Neither calculated nor measured, every value below is a machine-learned model's estimate of what the named method would find. Some random noise has been added.

The short answer is that the ML-estimated r2SCAN relaxed adhesion energy (work per area to split the interface, minimized over which surface keeps the impurity) for Au(001) deposited over 0.58 ML of O on IrO2(101) (rutile structure) (remark: not checked against measurements) is 1.2 J/m².
In the case of B substituting for Ge sitting between the La5Si3 film and the Ge(001) surface (remark: an idealized interface), the interface segregation energy from ML-estimated r2SCAN is -0.5 eV.
What does ML-estimated r2SCAN give for the segregation energy (minimum dopant energy over interface sites minus its energy within the semiconductor) of the TaC (rock salt)/Si(001) heterointerface hosting Bi on a host lattice site (remark: an idealized interface)? -0.9 eV.
Next is a vacancy on the Hf sublattice as a nearest neighbour of a single Mo atom replacing Hf in monoclinic HfO2, where ML-estimated HSE06 puts the pairing energy (isolated neutral defects minus neutral pair, positive if bound) at 2.9 eV.
Next is an interface between LaSi (FeB type) and Ge(001) containing Na at an interstitial site (remark: an idealized interface), where ML-estimated r2SCAN puts the interface segregation energy (referenced to the dopant inside the semiconductor, negative if the best interface site attracts it) at -1.7 eV.
Estimated pairing energy (isolated neutral defects minus neutral pair, positive if bound) for Cl occupying one Se site next to the C-on-Se substitution in bulk 2H-WSe2 (ML-estimated HSE06): 1.1 eV.
